A fitted model's guesses for materials that may not exist (not calculations):

According to ML-DFT-r2SCAN, a neutral Cu vacancy in Cu2GeTe2Se (Imm2) (Cu-rich) has a defect formation energy of 0.19 eV. According to ML-DFT-r2SCAN, a neutral Se vacancy in Mg3Se4Ge4 (Immm) (Se-rich) has a defect formation energy of 2.66 eV. At the ML-DFT-r2SCAN level, a neutral Fe vacancy in AgFeO2 (P63/mmc) (Fe-rich) shows a defect formation energy of 6.07 eV. At the ML-DFT-r2SCAN level, a neutral missing oxygen atom (v_O) in Co3Sb7O20 (Cmmm, orthorhombic) (O-rich limit) shows a defect formation energy of 3.17 eV. According to ML-DFT-r2SCAN, a neutral missing lanthanum atom (v_La) in LaFeSi (P4/nmm, tetragonal) (La-rich limit) has a defect formation energy of 2.87 eV. According to ML-DFT-r2SCAN, a neutral missing calcium atom (v_Ca) in Ca4AgAlSi4 (P4/m, tetragonal) (Ca-rich limit) has a defect formation energy of 2.72 eV. According to ML-DFT-r2SCAN, a neutral missing oxygen atom (v_O) in ScTaO4 (P2/c, monoclinic) (O-rich limit) has a defect formation energy of 6.62 eV. According to ML-r2SCAN+rVV10, a neutral missing europium atom (v_Eu) in Eu5Sn3Ge2Bi5 (I4mm, tetragonal) (Eu-rich limit) has a defect formation energy of 3.21 eV. At the ML-DFT-r2SCAN level, a neutral missing oxygen atom (v_O) in SrPr2O4 (Pbcn, orthorhombic) (O-rich limit) shows a defect formation energy of 6.63 eV. According to ML-r2SCAN+rVV10, a neutral missing silver atom (v_Ag) in Cs6Ag3Ta2SbSe12 (Fddd, orthorhombic) (Ag-rich limit) has a defect formation energy of 1.26 eV. At the ML-DFT-PBEsol level, a neutral missing calcium atom (v_Ca) in Ba2CaGa4Ni5 (P1, triclinic) (Ca-rich limit) shows a defect formation energy of 2.47 eV. According to ML-r2SCAN+rVV10, a neutral missing tellurium atom (v_Te) in Ca7Mg4Sb4Te5 (P-3m1, trigonal) (Te-rich limit) has a defect formation energy of 4.71 eV. According to ML-DFT-r2SCAN, a neutral missing cadmium atom (v_Cd) in Li4Zn4Cd4Hg2Pb (P3m1, trigonal) (Cd-rich limit) has a defect formation energy of 0.21 eV. At the ML-DFT-r2SCAN level, a neutral missing nitrogen atom (v_N) in ZnTiN2 (I-42d, tetragonal) (N-rich limit) shows a defect formation energy of 3.62 eV. At the ML-DFT-r2SCAN level, a neutral missing magnesium atom (v_Mg) in MgRhSi (Pnma, orthorhombic) (Mg-rich limit) shows a defect formation energy of 2.06 eV. According to ML-DFT-r2SCAN, a neutral missing nitrogen atom (v_N) in Co4YN5 (I-4, tetragonal) (N-rich limit) has a defect formation energy of 0.45 eV. According to ML-r2SCAN+rVV10, a neutral missing palladium atom (v_Pd) in Pd7RhS8 (Pm, monoclinic) (Pd-rich limit) has a defect formation energy of 1.52 eV. At the ML-DFT-r2SCAN level, a neutral missing boron atom (v_B) in Ti3BeB5 (R32, rhombohedral) (B-rich limit) shows a defect formation energy of 3.04 eV. According to ML-DFT-r2SCAN, a neutral Zr vacancy in Sr4ZrTi3O12 (I4mm) (Zr-rich) has a defect formation energy of 14.90 eV. According to ML-DFT-r2SCAN, a neutral missing niobium atom (v_Nb) in NbCr2 (P6_3/mmc, hexagonal) (Nb-rich limit) has a defect formation energy of 4.20 eV. According to ML-r2SCAN+rVV10, a neutral B vacancy in RaB4S7 (Pmn21) (B-rich) has a defect formation energy of 3.39 eV. According to ML-DFT-r2SCAN, a neutral N vacancy in La3SmYHf5N10 (R-3m) (N-rich) has a defect formation energy of 4.05 eV. According to ML-DFT-r2SCAN, a neutral missing sulfur atom (v_S) in Sr4Al2C2S3 (R-3m, rhombohedral) (S-rich limit) has a defect formation energy of 5.21 eV. According to ML-DFT-r2SCAN, a neutral missing iron atom (v_Fe) in Mn2FeN2 (I4/mmm, tetragonal) (Fe-rich limit) has a defect formation energy of 0.82 eV.